Estimates for ideal, clean interfaces

Compound & Theory & Remark & Work of separation [J/m²] \\
\hline
B-terminated AlB$_{2}$(0001)/Au(001) interface & estimated r²SCAN+rVV10 & this method has passed no lab check, and failed one on pairs that react & 2.12 \\
Ir(001) on Hf-ended HfB2(0001) (aluminium diboride structure) & estimated r²SCAN+rVV10 & this method has passed no lab check, and failed one on pairs that react & 7.08 \\
orthorhombic SrZrO$_{3}$(010) on cubic ZnGa$_{2}$O$_{4}$(100) & estimated r²SCAN+rVV10 & - & 2.02 \\
V-terminated VB$_{2}$(0001)/Mo(110) interface & estimated r²SCAN+rVV10 & this method has passed no lab check, and failed one on pairs that react & 6.13 \\
Fm-3m Pd(111) on Pnnm In4Se3(010) & estimated r²SCAN+rVV10 & this method failed a lab check: work of separation & 1.61 \\
α-Pt$_{2}$Si(112) on L-Mg$_{2}$NF(101) & estimated r²SCAN+rVV10 & this method failed a lab check: work of separation & 1.4 \\
cubic TiRu(100) on cubic Nb$_{3}$Al$_{2}$C(100) & estimated r²SCAN+rVV10 & - & 4.99 \\
tetragonal PdHg(110) on orthorhombic Ir$_{3}$Si$_{4}$(100) & estimated r²SCAN+rVV10 & - & 2.24 \\